Estimated by a model fitted to DFT

When a vacancy of Si next to interstitial Cr in diamond cubic Si is calculated with estimated HSE06, the binding energy evaluated at mid-gap is 2.3 eV.
When Ag on Si's site next to C on Si's site in α-quartz SiO2 (P3221) is calculated with ML-estimated HSE06, the binding energy associated with Ag_Si(-2) + C_Si(0) → Ag_Si–C_Si(-2) is 1.2 eV.
When a nearest-neighbor pair of substitutional lanthanum on the carbon sublattice and substitutional carbon on the silicon sublattice in 3C-SiC (F-43m) is calculated with ML-HSE06, the fixed-charge binding energy for C_Si(0) + La_C(+2) → C_Si–La_C(+2) is 2.75 eV.
When the Cl_O-I_O complex in sapphire (Al2O3) is calculated with ML-predicted HSE06, the charge-neutral pair binding energy is 2.19 eV.
We ran ML-HSE06 on the S_O-Y_Hf pair in monoclinic HfO2 and found that its fixed-charge binding energy for S_O(+2) + Y_Hf(-1) → S_O–Y_Hf(+1) is 0.74 eV.
When P on Ga's site next to Si on Ga's site in wurtzite GaN is calculated with estimated HSE06, the binding energy (positive if they attract) (P_Ga(+2) + Si_Ga(+1) → P_Ga–Si_Ga(+3)) is -0.94 eV.
We ran estimated HSE06 on Re at an Al site beside Mg substituting for Al in wurtzite AlN (P63mc) and found that its Fermi-level-dependent binding energy at the valence band's top is 0.47 eV.